Machine-learning estimates, not calculations

- Nb(110) bonded to La<sub>2</sub>SiO<sub>5</sub>(−101): ML-predicted r2SCAN+rVV10 (remark: this method failed a lab check: a work of adhesion's change between two substrates) work of separation 1.42 J/m²
- cubic TiIr<sub>3</sub>(100)/P-AuBr(001): ML-predicted r2SCAN+rVV10 (remark: this method failed a lab check: work of separation) work of separation 1.11 J/m²